Neural-network predictions.

Calculations on BeV2O6 (space group C2/c) with ML-r2SCAN+U yield an estimated electronic band gap of 3.14 eV.
Calculations on an yttrium dopant on a sodium site (Y(Na)) in NaLaGa₄S₈ (space group Fddd) with ML-DFT-HSE06 (remark: further charges may be stable) yield a transition level ε(+1/0) measured from the VBM of 3.02 eV.
Calculations on Si₁₆H₁₂SeN₂O (space group P1̄) with ML-r2SCAN+rVV10 yield an effective mass (holes) of 1.98 m0.
Calculations on LaReO₅ (space group P1̄) with ML-DFT-HSE06 yield an optical permittivity ε_opt of 3.47.
Calculations on BaLaO₄ (space group C2/c) with ML-DFT-r2SCAN (remark: without LO-TO splitting) yield a highest-frequency Γ mode without LO–TO splitting of 1052 cm^-1.
Calculations on Li4Al3Si3O12I (space group P-43n) with ML-DFT-r2SCAN yield a shear modulus μ of 35.8 GPa.
Calculations on Cs₂TaSbSeS₄ (space group Pnma) with an ML model of an optimally tuned hybrid with spin-orbit coupling yield an estimated electronic band gap of 3.66 eV.
With ML-DFT-PBEsol, we obtain for As₂Ti₄N₃ (space group P3̄m1) a bulk elastic modulus of 108 GPa.
With ML-DFT-HSE06, we obtain for La2N (space group Fd-3m) an estimated electronic band gap of 0.00 eV.
With ML-r2SCAN+U, we obtain for the P–Sn antisite pair in FeSn₂V₃(PO₄)₆ (space group P1) (charge: 0) an energy required to interchange two atoms on nearby lattice sites of 4.08 eV.
With ML-r2SCAN+rVV10, we obtain for the (100) facet of ordered MgSb₀.₅As₀.₅ (space group Pca2₁) a VBM depth below vacuum of 4.50 eV.
Calculations on ZrAl4 (space group I4/m) with ML-DFT-r2SCAN yield a plasma frequency of 5.14 eV.